Neither calculated nor measured, every value below is a machine-learned model's estimate of what the named method would find. Some random noise has been added.

For a system consisting of a layer of Cu(111) on a substrate of TaSi2(0001) (C40 structure) with a sheet density of 3.8e14 S atoms per cm² sandwiched between them (remark: this method has passed no lab check, and failed one on pairs that react), the ML-predicted r2SCAN+rVV10 interfacial work of separation (both surfaces relaxed, impurity retained by the one that binds it more strongly) is 1.9 J/m2.
ML-predicted HSE06 pairing energy (isolated neutral defects minus neutral pair, positive if bound) for the Ni_Si substitutional defect and P on the Ge sublattice in adjacent positions in the SiGe, ordered as zinc blende (the real alloy is random) lattice: 2.0 eV.
In this work, the interfacial segregation energy for the Cl_i defect at the junction of Yb and Si(110) (remark: an idealized interface) at the ML-predicted r2SCAN level is about -6.6 eV.
At the ML-predicted r2SCAN level, the interfacial segregation energy (energy at the preferred interface site, taking the semiconductor interior as zero) for Na at an interstitial site in the interfacial region of Sc5Si3/Si(111) (remark: an idealized interface) is -0.45 eV.
The ML-predicted HSE06 data give the pairing energy (isolated neutral defects minus neutral pair, positive if bound) for an interstitial Zr atom in the first coordination shell of one P atom in place of a host Se atom in ZnSe (F-43m) as 3.4 eV.
ML-predicted HSE06 | interstitial Al directly beside one Li atom in an interstitial position in GaAs (F-43m) | pair binding energy (energy of the isolated neutral defects minus that of the neutral pair) | 0.6 eV
The incremental interstitial binding energy obtained with ML-predicted HSE06 for an interstitial Sc atom held at the vacancy-centred Ga2V cluster in silicon (remark: all defects neutral) is 2.4 eV.
Method: ML-predicted HSE06; property: neutral binding energy (referenced to the two isolated neutral defects, positive if pairing is favoured); structure: In on the Ge sublattice in the first coordination shell of Li at an interstitial site in SiGe, ordered as zinc blende (the real alloy is random); value: 1.3 eV.
The ML-predicted r2SCAN value of the segregation energy (final minus initial energy as the dopant leaves the semiconductor interior for the best interface site) for the Cr_i defect at the buried interface of PdCu3 (relaxed from COD 5910109)-covered Si(111) (remark: an idealized interface) is -1.8 eV.
For the relaxed separation work of K(110)/WSi2(001) (molybdenum disilicide structure) with 1.1e15 O atoms per square centimetre between film and substrate (remark: not checked against measurements), ML-predicted r2SCAN yields 2.1 J/m2.
This section concerns the interface between Ga(010) and WSi-ended W5Si3(110) (W5Si3 structure) containing 12.9 Cl atoms per square nanometre (remark: not checked against measurements), whose relaxed work of separation (cost per unit area of detaching the film, with the impurity on the more favourable face) in ML-predicted r2SCAN is about 0.97 J/m2.
Note on an extra Sc atom on the monolayer adjacent to an added Co atom on top of the layer in monolayer WSe2: neutral-state binding energy with ML-predicted HSE06 is 1.76 eV.
